Estimates, from a fitted model

# ML-estimated band-gap energy [eV]; ML-estimated thermal conductivity [W/(m K)]
BaMn0.04Mg1.96P2: 1.6 3.67
Ca6O6S2Sn: 3.9 3.09
CuH8I2N2F2: 2.2 1.23
Na3CdSb0.4As0.6Se4: 2.0 0.56
Mg0.85Zn0.15S: 4.6 2.74
As2GaPr: 0.66 2.37
V0.98Cd2BiP0.02O6: 2.8 1.39
AsSBr: 2.4 1.39
YCr0.9B4Mo0.1: 0.17 13.5
rhombohedral Al4ZnAs4S (R3m): 2.2 12.4
ZnO0.94N0.06: 3.1 14.7
NiMgGd2O5: 3.3 3.18
Cu2BaH2: 2.1 14.9
Mg3LiGe3B3O14: 5.9 4.12
ZnLiNaO2: 3.9 4.86
WSnZn4AlN7: 2.5 5.1
LaCsTe2: 2.6 1.22
Ge3As2: 0.78 6.7
GaSrBa3O6: 4.0 1.27
orthorhombic Fe3Sb2I4O4 (Cmce): 2.3 1.81
Lu0.6O4Pr0.4V: 3.4 5.9
InAsS3Se: 2.4 1.42
TeH4I3F2 (P21/c): 2.3 0.92
monoclinic RuFeMg2O6 (P2_1/c): 1.0 5.4